Properties predicted by machine learning for possibly hypothetical materials (not simulated directly)

Re(0001) on PdCoO2(01−12) (delafossite structure) by ML-r²SCAN+rVV10 (remark: this method failed a lab check) -> work of separation W_sep 2.9 J/m^2
CuAu (101) bonded to SrMoO4 (112) (scheelite type) by ML-r²SCAN+rVV10 (remark: this method failed a lab check) -> work of separation W_sep 0.6 J/m^2
Sr (111) bonded to Al-terminated LiAlO2 (101) (γ-LiAlO2 type) by ML-r²SCAN+rVV10 (remark: this method failed a lab check) -> work of separation W_sep 1.7 J/m^2
Y (0001) bonded to TiSi2 (001) (C49 structure) by ML-r²SCAN+rVV10 (remark: this method failed a lab check) -> work of separation W_sep 3.1 J/m^2
Pb (111) bonded to CdF2 (111) (fluorite type) by ML-r²SCAN+rVV10 (remark: this method failed a lab check) -> work of separation W_sep 0.5 J/m^2
Cu3Au (111) bonded to ThO2 (111) (fluorite type) by ML-r²SCAN+rVV10 (remark: this method failed a lab check) -> work of separation W_sep 0.9 J/m^2
TiN (001) bonded to HfO2 (−111) (baddeleyite structure) by ML-r²SCAN+rVV10 (remark: this method failed a lab check) -> work of separation W_sep 1.3 J/m^2
Ga(010) on BaF2(110) (fluorite structure) by ML-r²SCAN+rVV10 (remark: this method failed a lab check) -> work of separation W_sep 0.3 J/m^2
Zn (0001) bonded to B-terminated NbB2 (0001) (aluminium diboride type) by ML-r²SCAN+rVV10 (remark: this method failed a lab check) -> work of separation W_sep 1.8 J/m^2
Y(0001) on La2SiO5(−101) (X1 oxyorthosilicate structure) by ML-r²SCAN+rVV10 (remark: this method failed a lab check) -> work of separation W_sep 1.5 J/m^2
CuAu(101) on La-ended La2SiO5(010) (X1 oxyorthosilicate structure) by ML-r²SCAN+rVV10 (remark: this method failed a lab check) -> work of separation W_sep 0.8 J/m^2
Fe (110) bonded to SrHfO3 (001) (orthorhombic perovskite type) by ML-r²SCAN+rVV10 (remark: this method failed a lab check) -> work of separation W_sep 1.8 J/m^2
Zr(0001) on Ni2Si(100) (Co2Si structure) by ML-r²SCAN+rVV10 (remark: this method failed a lab check) -> work of separation W_sep 4.3 J/m^2
CoAl (110) bonded to SiO2 (0001) (quartz structure) by ML-r²SCAN+rVV10 (remark: this method failed a lab check) -> work of separation W_sep 0.2 J/m^2
In (101) bonded to SnO2-terminated BaSnO3 (001) (cubic perovskite type) by ML-r²SCAN+rVV10 (remark: this method failed a lab check) -> work of separation W_sep 1.2 J/m^2
Sr (001) bonded to B2O3 (01−11) (trigonal boria type) by ML-r²SCAN+rVV10 (remark: this method failed a lab check) -> work of separation W_sep 0.6 J/m^2
Tl(0001) on VC(110) (rock salt structure) by ML-r²SCAN+rVV10 (remark: this method failed a lab check) -> work of separation W_sep 1.8 J/m^2
Zn (0001) bonded to LaInO3 (100) (orthorhombic perovskite type) by ML-r²SCAN+rVV10 (remark: this method failed a lab check) -> work of separation W_sep 1.0 J/m^2
Pb (001) bonded to SrHfO3 (001) (orthorhombic perovskite type) by ML-r²SCAN+rVV10 (remark: this method failed a lab check) -> work of separation W_sep 0.6 J/m^2
NiAl (110) bonded to SrMoO4 (112) (scheelite type) by ML-r²SCAN+rVV10 (remark: this method failed a lab check) -> work of separation W_sep 0.7 J/m^2
Cd(0001) on HfO2(001) (tetragonal zirconia structure) by ML-r²SCAN+rVV10 (remark: this method failed a lab check) -> work of separation W_sep 0.5 J/m^2
Ga (010) bonded to Ti2N (110) (anti-rutile type) by ML-r²SCAN+rVV10 (remark: this method failed a lab check) -> work of separation W_sep 2.9 J/m^2
Nb (110) bonded to TaN-terminated TaN (10−11) (tungsten carbide structure) by ML-r²SCAN+rVV10 (remark: this method failed a lab check) -> work of separation W_sep 4.0 J/m^2
La (001) bonded to NaCl (110) (rock salt type) by ML-r²SCAN+rVV10 (remark: this method failed a lab check) -> work of separation W_sep 0.6 J/m^2
W(110) on SnO(001) (litharge structure) by ML-r²SCAN+rVV10 (remark: this method failed a lab check) -> work of separation W_sep 1.9 J/m^2
Ce (001) bonded to K-terminated KMgF3 (001) (cubic perovskite type) by ML-r²SCAN+rVV10 (remark: this method failed a lab check) -> work of separation W_sep 0.4 J/m^2
Pd (001) bonded to NaF (001) (rock salt type) by ML-r²SCAN+rVV10 (remark: this method failed a lab check) -> work of separation W_sep 0.5 J/m^2
Al (001) bonded to N-terminated Ti3AlN (001) (antiperovskite type) by ML-r²SCAN+rVV10 (remark: this method failed a lab check) -> work of separation W_sep 2.3 J/m^2
TiN (001) bonded to LiGaO2 (100) (β-NaFeO2 type) by ML-r²SCAN+rVV10 (remark: this method failed a lab check) -> work of separation W_sep 2.0 J/m^2
NiAl (110) bonded to Zr-terminated SrZrO3 (010) (orthorhombic perovskite type) by ML-r²SCAN+rVV10 (remark: this method failed a lab check) -> work of separation W_sep 1.3 J/m^2
Ba (110) bonded to Ta2O5 (110) (B-type pentoxide type) by ML-r²SCAN+rVV10 (remark: this method failed a lab check) -> work of separation W_sep 1.9 J/m^2
CoAl (110) bonded to B-terminated Ta2B (001) (CuAl2 type) by ML-r²SCAN+rVV10 (remark: this method failed a lab check) -> work of separation W_sep 4.4 J/m^2